## Ru2Ga intermetallic (space group No. 139), neutral Ga vacancy defect, gallium chemical potential at its upper limit
ML-r2SCAN+rVV10 results
E_f: 2.5 eV

## TiReAu3Cl3 (space group P-6), neutral Au vacancy, Au-rich
ML-r2SCAN results
E_f: 0.6 eV

## Bi2Mg8Te5 (bismuth magnesium telluride) (space group No. 119), neutral Te vacancy defect, tellurium chemical potential at its upper limit
ML-r2SCAN+rVV10 results
E_f: 3.9 eV

## MoNb2O7 (molybdenum niobium oxide) (space group No. 5), neutral Mo vacancy defect, molybdenum chemical potential at its upper limit
ML-r2SCAN+U results
E_f: 5.0 eV

## Be6Sb2Te3 (space group No. 119), neutral Te vacancy defect, tellurium chemical potential at its upper limit
ML-r2SCAN+rVV10 results
E_f: 4.3 eV

## MnGaNbO6 (manganese gallium niobium oxide) (space group No. 102), neutral O vacancy defect, oxygen chemical potential at its upper limit
ML-r2SCAN results
E_f: 2.8 eV

## PbRuO3 (lead ruthenium oxide) (space group No. 14), neutral O vacancy defect, oxygen chemical potential at its upper limit
ML-r2SCAN+rVV10 results
E_f: 3.2 eV

## Cd2ZrTiO6 (space group P21/m), neutral O vacancy, O-rich
ML-r2SCAN results
E_f: 4.4 eV

## In(SeO3)F (space group P-1), neutral O vacancy, O-rich
ML-r2SCAN results
E_f: 2.8 eV

## Li6Fe4MoO12 (lithium iron molybdenum oxide) (space group No. 119), neutral Li vacancy defect, lithium chemical potential at its upper limit
ML-r2SCAN+U results
E_f: 4.1 eV

## BaMnGa (space group P213), neutral Ba vacancy, Ba-rich
ML-r2SCAN results
E_f: 2.2 eV

## Sc4Ag2InAl intermetallic (space group No. 123), neutral In vacancy defect, indium chemical potential at its upper limit
ML-r2SCAN results
E_f: 2.4 eV

## C6H4CrErNO6 (space group No. 19), neutral O vacancy defect, oxygen chemical potential at its upper limit
ML-r2SCAN results
E_f: 4.3 eV

## CsRhSn2 intermetallic (space group No. 63), neutral Cs vacancy defect, cesium chemical potential at its upper limit
ML-r2SCAN results
E_f: 1.6 eV

## HgWMoSe4 (mercury tungsten molybdenum selenide) (space group No. 1), neutral Se vacancy defect, selenium chemical potential at its upper limit
ML-r2SCAN+rVV10 results
E_f: 2.9 eV

## TaNb4S8 (tantalum niobium sulfide) (space group No. 194), neutral S vacancy defect, sulfur chemical potential at its upper limit
ML-r2SCAN+rVV10 results
E_f: 3.8 eV